Machine-learning estimates, not calculations

{"formula": "HfO2", "sg": "Pca21", "case": "interstitial Fe next to interstitial O", "xc": "ML-predicted DFT-HSE06", "association energy (energy released on pairing) for Feᵢ⁰ + Oᵢ⁻² ⇌ (Feᵢ–Oᵢ)⁻² [eV]": 0.41}